The (110) surface of BaCu2Te2 (Pnma) was studied in ML-r2SCAN+rVV10, where its VBM depth below vacuum equals 4.0 eV.
A neutral nitrogen vacancy defect (VN) in tetragonal In1 N7 Y7 (I4/mmm) (N-rich) was studied in ML-DFT (r2SCAN), where its E_form equals 2.7 eV.